Surrogate-model predictions

Pm-3m Pd3Sn(100) on C2/c ZrMo2O8(001) / ML-r²SCAN+rVV10 (remark: this method failed a lab check: work of separation) / work per unit area to separate the interface into two free surfaces: 0.95 J/m2
hexagonal CuAlO2(11-20)/MgMoN2(0001) interface / ML-r²SCAN+rVV10 / work per unit area to separate the interface into two free surfaces: 2.03 J/m2
Cu2WS4(001)/SrBi2Ta2O9(100) interface / ML-r²SCAN+rVV10 / work per unit area to separate the interface into two free surfaces: 0.3 J/m2
YAg(110)/Ag(100) interface / ML-r²SCAN+rVV10 / work per unit area to separate the interface into two free surfaces: 2.22 J/m2
NbTe4(111)/Au(100) interface / ML-r²SCAN+rVV10 / work per unit area to separate the interface into two free surfaces: 1.28 J/m2
HoTl(110)/Dy2O3(110) interface / ML-r²SCAN+rVV10 (remark: this method failed a lab check: work of separation) / work per unit area to separate the interface into two free surfaces: 1.98 J/m2
Pbcn Mo2C(010) on P6222 TaGe2(10-10) / ML-r²SCAN+rVV10 / work per unit area to separate the interface into two free surfaces: 4.03 J/m2
Mg(0001)/Pt3Si(10-1) interface / ML-r²SCAN+rVV10 / work per unit area to separate the interface into two free surfaces: 3.03 J/m2
ZrSi2(021)/Mn2Au(110) interface / ML-r²SCAN+rVV10 / work per unit area to separate the interface into two free surfaces: 2.52 J/m2
Pm-3m YZn(111) on R-3m PdCoO2(01-12) / ML-r²SCAN+rVV10 / work per unit area to separate the interface into two free surfaces: 2.98 J/m2
NdSF(001)/BeTe(100) interface / ML-r²SCAN+rVV10 / work per unit area to separate the interface into two free surfaces: 1.05 J/m2
TiSe(10-10)/CrO2(101) interface / ML-r²SCAN+rVV10 / work per unit area to separate the interface into two free surfaces: 1.36 J/m2
SrAgP(10-14)/SrS2(112) interface / ML-r²SCAN+rVV10 / work per unit area to separate the interface into two free surfaces: 0.98 J/m2
MgB2(10-10)/monoclinic Ga2O3(100) interface / ML-r²SCAN+rVV10 (remark: this method failed a lab check: work of separation) / work per unit area to separate the interface into two free surfaces: 1.81 J/m2
Na(110)–Sc-ended ScB2(0001) interface / ML-r²SCAN+rVV10 (remark: this method has passed no lab check, and failed one on pairs that react) / reversible work per unit area to separate the interface into two free surfaces: 1.09 J/m2
MgAg(110)/Co2MnGe(110) interface / ML-r²SCAN+rVV10 / work per unit area to separate the interface into two free surfaces: 2.63 J/m2